Rb3YSb2Se6 (C2/m) by ML-r2SCAN+rVV10 -> mean lattice thermal conductivity with one isotope of each element at 300 K by the Boltzmann equation in r2SCAN 1.05 W/(m K)
CuSe₄Tl (No. 19), temperature: 300 by ML-r2SCAN+rVV10 -> mean lattice thermal conductivity with one isotope of each element at 300 K by the Boltzmann equation in r2SCAN 0.37 W/(m K)
N₅Nb₃ (No. 63) by ML-r2SCAN meta-GGA -> mean lattice thermal conductivity with one isotope of each element at 300 K by the Boltzmann equation in r2SCAN 13.1 W/(m K)
ordered CdTe₀.₇₅S₀.₂₅ (No. 160), calculated at 300 K by ML-r2SCAN+rVV10 -> isotopically pure lattice thermal conductivity 2.94 W/(m K)
CdK₄Sb₂ (No. 166), calculated at 300 K by ML-r2SCAN+rVV10 -> isotopically pure lattice thermal conductivity 1.02 W/(m K)
Cu₂GeTe₄Zn (No. 2), temperature: 300 by ML-r2SCAN meta-GGA -> mean lattice thermal conductivity with one isotope of each element at 300 K by the Boltzmann equation in r2SCAN 7.2 W/(m K)
ThSe2S (C2/m) by ML-r2SCAN+rVV10 -> mean lattice thermal conductivity with one isotope of each element at 300 K by the Boltzmann equation in r2SCAN 2.78 W/(m K)
La₂O₅Sr₂ (No. 2), calculated at 300 K by ML-r2SCAN meta-GGA -> isotopically pure lattice thermal conductivity 2.81 W/(m K)
Ag₂In₂K₂LiS₈Ta (No. 12), calculated at 300 K by ML-r2SCAN+rVV10 -> isotopically pure lattice thermal conductivity 0.80 W/(m K)
LuS₂Si₃ (No. 164), temperature: 300 by ML-r2SCAN meta-GGA -> mean lattice thermal conductivity with one isotope of each element at 300 K by the Boltzmann equation in r2SCAN 11.5 W/(m K)
CrCsO₇V₂ (No. 13), calculated at 300 K by ML-r2SCAN+U -> isotopically pure lattice thermal conductivity 3.8 W/(m K)
Al₉BO₁₈SrZr (No. 176), calculated at 300 K by ML-r2SCAN meta-GGA -> isotopically pure lattice thermal conductivity 7.3 W/(m K)